These calculated values have been blurred a little, so none is exact

[approximate HSE06] ZnTe (space group F-43m), Cl on Te's site next to Cl on Te's site (remark: the host may rearrange around Cl_Te–Cl_Te(0)): location of ε(+2/0) above the valence band edge = 1.24 eV